{"compound": "non-crystalline 63.8BaO·18.1ZnO·6.4Ta2O5·11.7ZrO2", "method": "ML-r²SCAN+rVV10", "remark": "a learned potential made the glass", "elastic modulus [GPa]": 51.4}
{"compound": "non-crystalline 48ZnO·35.1SnO2·17Al2O3", "method": "ML-r²SCAN+rVV10", "remark": "a learned potential made the glass", "elastic modulus [GPa]": 121}
{"compound": "non-crystalline 78.8HfO2·15.8Al2O3·5.5Y2O3", "method": "ML-r²SCAN+rVV10", "remark": "a learned potential made the glass", "elastic modulus [GPa]": 149}
{"compound": "non-crystalline Si38C54H8 (at.%, density 2.418 g/cm³)", "method": "ML-r²SCAN+rVV10", "remark": "a learned potential made the glass", "elastic modulus [GPa]": 216}
{"compound": "non-crystalline Ge6Sb15Se79", "method": "ML-r²SCAN+rVV10", "remark": "a learned potential made the glass", "elastic modulus [GPa]": 15.2}
{"compound": "non-crystalline 74.2SrO·22.6Y2O3·3.1La2O3", "method": "ML-r²SCAN+rVV10", "remark": "a learned potential made the glass", "elastic modulus [GPa]": 66}
{"compound": "amorphous Ti77Si23", "method": "ML-DFT (r2SCAN)", "remark": "a learned potential made the glass; the modulus is about 15% above a fully relaxed glass's", "elastic modulus [GPa]": 132}
{"compound": "non-crystalline Mg16As7Sb52Se25", "method": "ML-r²SCAN+rVV10", "remark": "a learned potential made the glass", "elastic modulus [GPa]": 35.6}
{"compound": "non-crystalline Hf0.39La0.35Zr0.26O1.419N0.27", "method": "ML-r²SCAN+rVV10", "remark": "a learned potential made the glass", "elastic modulus [GPa]": 114}
{"compound": "non-crystalline Si0.72Al0.2Y0.08O0.398N0.975", "method": "ML-r²SCAN+rVV10", "remark": "a learned potential made the glass", "elastic modulus [GPa]": 195}
{"compound": "non-crystalline 39.9Ta2O5·47.6TiO2·12.6SrO", "method": "ML-r²SCAN+rVV10", "remark": "a learned potential made the glass", "elastic modulus [GPa]": 94}
{"compound": "amorphous W76Pd16Co8", "method": "ML-DFT (r2SCAN)", "remark": "a learned potential made the glass; the modulus is about 15% above a fully relaxed glass's", "elastic modulus [GPa]": 192}
{"compound": "amorphous Si59Hf23Zr18 oxide", "method": "ML-r²SCAN+rVV10", "remark": "a learned potential made the glass", "elastic modulus [GPa]": 81}
{"compound": "amorphous Si42Sb27S31", "method": "ML-r²SCAN+rVV10", "remark": "a learned potential made the glass", "elastic modulus [GPa]": 40.1}
{"compound": "amorphous Al47La42Ti11 oxide", "method": "ML-r²SCAN+rVV10", "remark": "a learned potential made the glass", "elastic modulus [GPa]": 97}
{"compound": "non-crystalline 66.4B2O3·20.6P2O5·13.1CaO", "method": "ML-r²SCAN+rVV10", "remark": "a learned potential made the glass", "elastic modulus [GPa]": 43.1}
{"compound": "amorphous Sn75Mo13In12 oxide", "method": "ML-r²SCAN+rVV10", "remark": "a learned potential made the glass", "elastic modulus [GPa]": 116}
{"compound": "amorphous La61Ir22Ta17", "method": "ML-DFT (r2SCAN)", "remark": "a learned potential made the glass; the modulus is about 15% above a fully relaxed glass's", "elastic modulus [GPa]": 40.1}
{"compound": "amorphous In73Zn17W10 oxide", "method": "ML-r²SCAN+rVV10", "remark": "a learned potential made the glass", "elastic modulus [GPa]": 99}
{"compound": "non-crystalline 75La2O3·25Ta2O5", "method": "ML-r²SCAN+rVV10", "remark": "a learned potential made the glass", "elastic modulus [GPa]": 84}
{"compound": "amorphous Si56Hf38Na6 oxide", "method": "ML-r²SCAN+rVV10", "remark": "a learned potential made the glass", "elastic modulus [GPa]": 80}
{"compound": "non-crystalline 71SrO·29K2O", "method": "ML-r²SCAN+rVV10", "remark": "a learned potential made the glass", "elastic modulus [GPa]": 34.7}
{"compound": "amorphous Ca77Ti23 oxide", "method": "ML-r²SCAN+rVV10", "remark": "a learned potential made the glass", "elastic modulus [GPa]": 76}
{"compound": "amorphous Pb53Ti24Hf23 oxide", "method": "ML-r²SCAN+rVV10", "remark": "a learned potential made the glass", "elastic modulus [GPa]": 54}
{"compound": "non-crystalline (Al2O3)0.653(CaO)0.215(SnO2)0.132", "method": "ML-r²SCAN+rVV10", "remark": "a learned potential made the glass", "elastic modulus [GPa]": 137}
{"compound": "a-Ba66Ti30Hf4", "method": "ML-DFT (r2SCAN)", "remark": "a learned potential made the glass; the modulus is about 15% above a fully relaxed glass's", "elastic modulus [GPa]": 17.4}
{"compound": "a-Co67Zr19Mo14", "method": "ML-DFT (r2SCAN)", "remark": "a learned potential made the glass; the modulus is about 15% above a fully relaxed glass's", "elastic modulus [GPa]": 135}
{"compound": "non-crystalline Hf0.62Y0.2Al0.18O0.724N0.724", "method": "ML-r²SCAN+rVV10", "remark": "a learned potential made the glass", "elastic modulus [GPa]": 149}
{"compound": "non-crystalline Hf0.83Si0.17O1.854N0.098", "method": "ML-r²SCAN+rVV10", "remark": "a learned potential made the glass", "elastic modulus [GPa]": 138}
{"compound": "amorphous Si70Al22Sn8 oxide", "method": "ML-r²SCAN+rVV10", "remark": "a learned potential made the glass", "elastic modulus [GPa]": 73}
{"compound": "non-crystalline (Ga2O3)0.835(SiO2)0.165", "method": "ML-r²SCAN+rVV10", "remark": "a learned potential made the glass", "elastic modulus [GPa]": 110}
{"compound": "non-crystalline Si0.91La0.09O0.567N0.925", "method": "ML-r²SCAN+rVV10", "remark": "a learned potential made the glass", "elastic modulus [GPa]": 167}